Output of a DFT surrogate for known or invented materials (not calculations)

[ML-r2SCAN meta-GGA] lithium ruthenium oxide (LiRuO3) (R3c), neutral Ru vacancy defect (Vac_{Ru}), in the ruthenium-rich limit: formation energy = 6.38 eV
[ML-r2SCAN meta-GGA] strontium chromium carbide (Sr3CrC3) (P63/m), neutral Cr vacancy defect (Vac_{Cr}), in the chromium-rich limit: formation energy = 3.09 eV
[ML-r2SCAN meta-GGA] FeCo2NiAu2 intermetallic (Cmmm), neutral Fe vacancy defect (Vac_{Fe}), in the iron-rich limit: formation energy = 1.32 eV
[ML-r2SCAN+rVV10] KNa3Ga4Te8 (P2), neutral Na vacancy, Na-rich: formation energy = 2.35 eV
[ML-r2SCAN meta-GGA] vanadium aluminum boride (VAlB) (Cmcm), neutral vanadium vacancy defect (Va_{V}), in the vanadium-rich limit: formation energy = 2.85 eV
[ML-r2SCAN meta-GGA] Ba7Ir2Au3O13 (P-62m), neutral O vacancy, O-rich: formation energy = 2.75 eV
[ML-r2SCAN meta-GGA] P2 Se2 Sr3 Zn2 (R-3m), neutral Se vacancy defect (Vac_{Se}), in the selenium-rich limit: formation energy = 5.09 eV
[ML-r2SCAN meta-GGA] hafnium niobium nitride (Hf4NbN5) (R-3m), neutral N vacancy defect (Vac_{N}), in the nitrogen-rich limit: formation energy = 2.34 eV
[ML-r2SCAN meta-GGA] Ca3Si2O6(OH)2·2H2O (Cc), neutral O vacancy defect (Vac_{O}), in the oxygen-rich limit: formation energy = 3.76 eV
[ML-r2SCAN+U] nickel iridium oxide (NiIr2O5) (Pmn21), neutral O vacancy defect (Vac_{O}), in the oxygen-rich limit: formation energy = 3.24 eV
[ML-r2SCAN+rVV10] titanium tin lead oxide (Ti5Sn5Pb2O24) (Cmmm), neutral O vacancy defect (Vac_{O}), in the oxygen-rich limit: formation energy = 2.25 eV
[ML-r2SCAN meta-GGA] Hg3 O15 Rh1 Sr1 W3 (P-1), neutral Hg vacancy defect (Vac_{Hg}), in the mercury-rich limit: formation energy = 2.29 eV
[ML-r2SCAN meta-GGA] rubidium platinum neptunium oxide (Rb2PtNpO6) (I4/mmm), neutral Rb vacancy defect (Vac_{Rb}), in the rubidium-rich limit: formation energy = 4.31 eV
[ML-r2SCAN meta-GGA] Pt (P4132), neutral Pt vacancy, Pt-rich: formation energy = 0.68 eV
[ML-r2SCAN meta-GGA] Ba1 F1 Mn1 P1 (P4/nmm), neutral F vacancy defect (Vac_{F}), in the fluorine-rich limit: formation energy = 6.46 eV
[ML-r2SCAN meta-GGA] yttrium ytterbium oxide (YYbO3) (P63cm), neutral O vacancy defect (Vac_{O}), in the oxygen-rich limit: formation energy = 5.41 eV